Estimated by a model fitted to DFT

formula  theory  remark  work of separation W<sub>sep</sub> [J/m²]
RuSe<sub>2</sub> (100) on ZnTe (100)  ML-predicted r²SCAN+rVV10  -  1.03
hexagonal MoS<sub>2</sub> (0001) on Y<sub>6</sub>WO<sub>12</sub> (11-20)  ML-predicted r²SCAN+rVV10  -  0.44
P-3m1 PtSe2(0001) on P63/mcm Ti5Si3(0001)  ML-predicted r²SCAN+rVV10  -  2.19
Nb<sub>2</sub>B<sub>3</sub> (010) on NiSi<sub>2</sub> (110)  ML-predicted r²SCAN+rVV10  -  3.71
Ti<sub>3</sub>SiC<sub>2</sub> (0001) on Rb<sub>2</sub>Se (110)  ML-predicted r²SCAN+rVV10  this method failed a lab check: work of separation  1.09
Co<sub>2</sub>FeSi (110) on monoclinic MoO<sub>2</sub> (100)  ML-predicted r²SCAN+rVV10  -  2.02
Pm-3m LaZn(110) on Cmcm HfSi2(021)  ML-predicted r²SCAN+rVV10  -  2.6
NdPt<sub>2</sub> (100) on SrBi<sub>2</sub>Ta<sub>2</sub>O<sub>9</sub> (100)  ML-predicted r²SCAN+rVV10  this method failed a lab check: work of separation  2.97
Ho (10-11) on DyH<sub>2</sub> (111)  ML-predicted r²SCAN+rVV10  -  1.65
RbCaF<sub>3</sub> (110) on RbO (011)  ML-predicted r²SCAN+rVV10  -  0.24
MgAu (100) on VRh<sub>3</sub> (100)  ML-predicted r²SCAN+rVV10  -  3.24
LiGa (100) on Cs<sub>2</sub>P<sub>3</sub> (001)  ML-predicted r²SCAN+rVV10  this method failed a lab check: work of separation  0.28
P6/mmm MgB2(0001) on Fm-3m YSe(100)  ML-predicted r²SCAN+rVV10  -  2.83
Pd (111) on PdCoO<sub>2</sub> (01-12)  ML-predicted r²SCAN+rVV10  -  2.27
rutile-type RuO<sub>2</sub> (100) covered by Ir (001)  ML-predicted r²SCAN+rVV10  this method has passed no lab check, and failed one on pairs that react  2.89
Fm-3m La(100) on I4/mmm RbAgO(110)  ML-predicted r²SCAN+rVV10  this method failed a lab check: work of separation  1.85